formula & space group & theory & estimated VBM–CBM gap [eV] \\
\hline
Rb$_{3}$TaSe$_{4}$ & Pnma & ML-r2SCAN+rVV10 & 2.61 \\
Ba$_{4}$YZn$_{2}$Ir$_{4}$Pd$_{10}$ & P1 & ML-r2SCAN & 0.00 \\